formula, symmetry, theory, remark, result
CuAl2(211)/Ge2Sb2Te5(0001) interface, -, ML-r2SCAN+rVV10 with HSE06 band edges, this method failed a lab check, hole barrier height 0.34 eV
NbSi2(0001)/PdP2O6(010) interface, -, ML-r2SCAN+rVV10 with HSE06 band edges, this method failed a lab check, hole barrier height 2.07 eV
ZrHf2Pd8, C2/m, ML-r²SCAN, -, largest intraband plasma frequency 3.48 eV
Sc15Se11SnTa, Cmcm, ML-r2SCAN+rVV10, -, interband imaginary permittivity ε″ at 1 eV 25.8